{"formula": "MgAl3Co2CuBi", "sg": "P3m1", "xc": "ML-r²SCAN, quasi-harmonic to first order", "αV/3 at 300 K (r2SCAN) [10⁻⁶/K]": 13.2}
{"formula": "CaYNi2", "sg": "R3m", "xc": "ML-r²SCAN, quasi-harmonic to first order", "αV/3 at 300 K (r2SCAN) [10⁻⁶/K]": 13.4}
{"formula": "Mg2TaN3", "sg": "Cc", "xc": "ML-r²SCAN, quasi-harmonic to first order", "αV/3 at 300 K (r2SCAN) [10⁻⁶/K]": 7.9}
{"formula": "diarsenic tritelluride", "sg": "R-3m", "xc": "ML-r²SCAN+rVV10", "mean linear CTE at 300 K [10⁻⁶/K]": 18.8}
{"formula": "Ga3BiP2", "sg": "I4/mmm", "xc": "ML-r²SCAN, quasi-harmonic to first order", "αV/3 at 300 K (r2SCAN) [10⁻⁶/K]": 12.5}
{"formula": "LaScC2", "sg": "P21/m", "xc": "ML-r²SCAN, quasi-harmonic to first order", "αV/3 at 300 K (r2SCAN) [10⁻⁶/K]": 8.0}
{"formula": "Ru3Sn7", "sg": "Im-3m", "xc": "ML-r²SCAN", "mean linear CTE at 300 K [10⁻⁶/K]": 9.7}
{"formula": "Hf4RbO5", "sg": "I4/m", "xc": "ML-r²SCAN, quasi-harmonic to first order", "αV/3 at 300 K (r2SCAN) [10⁻⁶/K]": 8.1}
{"formula": "Nb5MoBiSb", "sg": "Pmm2", "xc": "ML-r²SCAN, quasi-harmonic to first order", "αV/3 at 300 K (r2SCAN) [10⁻⁶/K]": 7.1}
{"formula": "Ga3Ge", "sg": "Pm-3m", "xc": "ML-r²SCAN, quasi-harmonic to first order", "αV/3 at 300 K (r2SCAN) [10⁻⁶/K]": 26.9}
{"formula": "Sr3CaO4", "sg": "P4/n", "xc": "ML-r²SCAN", "mean linear CTE at 300 K [10⁻⁶/K]": 13.0}
{"formula": "dititanium monoxide", "sg": "P42/mnm", "xc": "ML-r²SCAN", "mean linear CTE at 300 K [10⁻⁶/K]": 7.0}
{"formula": "trisodium niobate", "sg": "Ccc2", "xc": "ML-r²SCAN", "mean linear CTE at 300 K [10⁻⁶/K]": 20.4}
{"formula": "SrGaSi", "sg": "P-6m2", "xc": "ML-r²SCAN", "mean linear CTE at 300 K [10⁻⁶/K]": 15.2}
{"formula": "HgMgTe2", "sg": "Pnma", "xc": "ML-r²SCAN+rVV10, quasi-harmonic to first order", "αV/3 at 300 K (r2SCAN) [10⁻⁶/K]": 11.2}
{"formula": "Li4TaNb3O12", "sg": "R3", "xc": "ML-r²SCAN", "mean linear CTE at 300 K [10⁻⁶/K]": 12.3}
{"formula": "LiGe4Te7As3", "sg": "P3m1", "xc": "ML-r²SCAN, quasi-harmonic to first order", "αV/3 at 300 K (r2SCAN) [10⁻⁶/K]": 19.9}
{"formula": "Y4Mg8ZnCu3", "sg": "I-42m", "xc": "ML-r²SCAN, quasi-harmonic to first order", "αV/3 at 300 K (r2SCAN) [10⁻⁶/K]": 15.5}
{"formula": "Nb5Cr10Co9", "sg": "Im-3m", "xc": "ML-r²SCAN, quasi-harmonic to first order", "αV/3 at 300 K (r2SCAN) [10⁻⁶/K]": 8.7}
{"formula": "CaNiSi2O6", "sg": "C2/c", "xc": "ML-r²SCAN+U", "mean linear CTE at 300 K [10⁻⁶/K]": 8.1}
{"formula": "Li6BaBr8", "sg": "P2", "xc": "ML-r²SCAN, quasi-harmonic to first order", "αV/3 at 300 K (r2SCAN) [10⁻⁶/K]": 34.0}
{"formula": "AlTi3N2", "sg": "P63/mmc", "xc": "ML-r²SCAN, quasi-harmonic to first order", "αV/3 at 300 K (r2SCAN) [10⁻⁶/K]": 7.5}
{"formula": "V2CoIr5", "sg": "Pbam", "xc": "ML-r²SCAN", "mean linear CTE at 300 K [10⁻⁶/K]": 7.5}
{"formula": "AgCuB2Se4", "sg": "I-4", "xc": "ML-r²SCAN", "mean linear CTE at 300 K [10⁻⁶/K]": 9.8}
{"formula": "PdSi64", "sg": "P-43m", "xc": "ML-r²SCAN", "mean linear CTE at 300 K [10⁻⁶/K]": 4.2}
{"formula": "YMgGa4", "sg": "P-1", "xc": "ML-r²SCAN, quasi-harmonic to first order", "αV/3 at 300 K (r2SCAN) [10⁻⁶/K]": 16.4}
{"formula": "RbYSiS4", "sg": "P21", "xc": "ML-r²SCAN", "mean linear CTE at 300 K [10⁻⁶/K]": 19.0}
{"formula": "Hf2ZrN", "sg": "P63/mmc", "xc": "ML-r²SCAN, quasi-harmonic to first order", "αV/3 at 300 K (r2SCAN) [10⁻⁶/K]": 6.4}
{"formula": "Sr8InBi5", "sg": "I-4", "xc": "ML-r²SCAN, quasi-harmonic to first order", "αV/3 at 300 K (r2SCAN) [10⁻⁶/K]": 17.8}
{"formula": "CsHf12N15", "sg": "P-62m", "xc": "ML-r²SCAN", "mean linear CTE at 300 K [10⁻⁶/K]": 7.2}
{"formula": "Sc6NiTe2", "sg": "P-62m", "xc": "ML-r²SCAN", "mean linear CTE at 300 K [10⁻⁶/K]": 13.5}
{"formula": "RuCoBe2", "sg": "Pmc21", "xc": "ML-r²SCAN, quasi-harmonic to first order", "αV/3 at 300 K (r2SCAN) [10⁻⁶/K]": 8.8}